These calculated values have been blurred a little, so none is exact

monoclinic hafnium dioxide (No. 14), tin incorporated on the hafnium sublattice complexed with tin incorporated on the hafnium sublattice (Sn(Hf)–Sn(Hf)) / approximate HSE06 hybrid DFT / pairing energy for neutral defects (energy cost of separating the pair): 0.02 eV